Crystal	Space group	System	Functional	Remark	Result
Ag2CdSiSe3S	Cm	F on S's site	ML-r2SCAN+rVV10 with HSE06 band edges	further charges may be stable	transition level ε(0/1-) measured from the VBM 1.30 eV
Hf3GeO8	I-42m, no. 121	neutral point defect Vac_O, under oxygen-rich conditions	ML-r2SCAN meta-GGA	-	energy of formation 4.45 eV
FeGeBMoO8	P-1, no. 2	-	ML-HSE06 hybrid DFT	-	estimated E_gap 3.58 eV
(0001) V2NbN2 surface	R-3m, no. 166	-	ML-r2SCAN meta-GGA	-	work function Φ 4.75 eV
Al4Si3O12	C2/c, no. 15	-	ML-r2SCAN meta-GGA	-	effective mass of electrons 0.47 m_e
Sr12BaAg6	Im-3	-	ML-r2SCAN meta-GGA	-	bulk modulus K 16.6 GPa
(010) Nb2Mg4SrO10 surface	Cmcm, no. 63	from the bulk band edges	ML-r2SCAN meta-GGA	-	ionisation energy 6.25 eV
Si0.93W0.07O1.584N0.324 glass	-	-	ML-r2SCAN+rVV10	a learned potential made the glass	elastic modulus 89 GPa